Wherever a method is named below, the value is a machine-learned estimate of what it would give, not a calculation or measurement. Some random noise has been added.

Modelling interstitial Sc adjacent to the In_Ge substitutional defect in quartz-type GeO2 (remark: all defects neutral) with ML-HSE06, one finds that the defect-pair binding energy is about 5.89 eV.
For monolayer WSe2 containing a single Nb adatom and a single Mo adatom as nearest neighbours, the binding energy (drop in energy from two distant neutral defects to one neutral pair) at the ML-HSE06 level of theory is 0.7 eV.
For Ba at a site normally held by Te directly beside an adsorbed O atom in monolayer MoTe2, we find the ML-HSE06 binding energy (cost of moving the two defects far apart, all species neutral) to be 3.07 eV.
When vanadium at a site normally held by Ge immediately neighbouring a single Pd atom replacing Ge in GeO2 (P3121) is treated with ML-HSE06, the neutral complex binding energy is 4.76 eV.
For the nearest-neighbour configuration of interstitial Al and a single Bi atom replacing Te in zinc-blende CdTe (remark: all defects neutral), ML-HSE06 gives the defect-pair binding energy as about 1.9 eV.
In this work, the binding energy (cost of moving the two defects far apart, all species neutral) for the 1NN complex of one Na atom in an interstitial position with an interstitial Zn atom in InGaAs2 at the ML-HSE06 level is 0.9 eV.
The short answer is that the ML-HSE06 binding energy for the 1NN complex of the Sb_P substitutional defect with the P monovacancy in zinc-blende GaP (remark: all defects neutral) is 0.7 eV.
